Estimated by a model fitted to DFT

wurtzite GaN, substitutional Ti on the Ga site in the first coordination shell of Cd on the Ga sublattice by ML-predicted HSE06 -> pair binding energy (Cd_Ga(-1) + Ti_Ga(+1) → Cd_Ga–Ti_Ga(0)) 0.66 eV
silicon, 1NN complex of an interstitial F atom with the Be interstitial by ML-HSE06 -> complex binding energy with E_F at the valence band's top 0.14 eV
SiGe, ordered as zinc blende (the real alloy is random), extra Li atom between lattice sites paired with the V_Si defect at nearest-neighbour distance by ML-estimated HSE06 -> binding energy in the neutral charge state 1.53 eV
corundum (Al2O3), complex of substitutional Sn on the Al sublattice and a missing Al atom by estimated HSE06 -> binding energy for Sn_Al(+1) + v_Al(-1) → Sn_Al–v_Al(0) 1.19 eV
rutile GeO2, Cd on Ge's site next to P on O's site by ML-predicted HSE06 -> fixed-charge binding energy for Cd_Ge(-2) + P_O(+1) → Cd_Ge–P_O(-1) 1.26 eV
α-Ge, first-neighbour pair formed by one N atom in an interstitial position and the H_i defect by estimated HSE06 -> charge-neutral pair binding energy 2.36 eV
HfZrO4 (Pc), C at a site normally held by O and one Sr atom in place of a host Hf atom side by side, an ordered alloy by surrogate HSE06 -> complex binding energy, C_O(+4) + Sr_Hf(-2) → C_O–Sr_Hf(+2) 1.91 eV
monoclinic HfO2, nearest-neighbor pair of an extra, interstitial Cr atom and substitutional Te on the O sublattice by estimated HSE06 -> binding energy of the pair in charge state +5 -0.66 eV
wurtzite AlN, C_Al-La_Al complex by estimated HSE06 -> binding energy of the neutral pair 1.13 eV
β-Si3N4, Si at an interstitial site directly beside Sn at a site normally held by Si by estimated HSE06 -> binding energy with the Fermi level at the conduction band's bottom -0.51 eV
rutile SnO2, beryllium atom at an interstitial site beside silver in place of one tin atom by ML-HSE06 -> energy released by the reaction Ag_Sn(-3) + Be_i(+2) → Ag_Sn–Be_i(-1) 3.49 eV
zinc-blende GaSb (F-43m), N substituting for Sb beside substitutional Ga on the Sb sublattice by surrogate HSE06 -> binding energy (positive if they attract) (between neutral defects) 0.24 eV
bixbyite In2O3 (Ia-3), Mo substituting for In directly beside substitutional Na on the In site by ML-predicted HSE06 -> energy gain upon Mo_In(+3) + Na_In(-2) → Mo_In–Na_In(+1) 2.59 eV
InGaZnO4 (P2/m), Ca in place of one In atom next to substitutional Si on the Ga sublattice, an ordered alloy by ML-HSE06 -> binding energy (positive if they attract) (Fermi level at the conduction band's bottom) 0.43 eV
tetragonal SrTiO3, Ta_Sr substitutional defect directly beside Te occupying one O site by ML-estimated HSE06 -> neutral-state association energy 0.4 eV
A-type La2O3, In atom occupying a La site next to a Fe atom at an interstitial site by ML-HSE06 -> pair binding energy at total charge 0 0.55 eV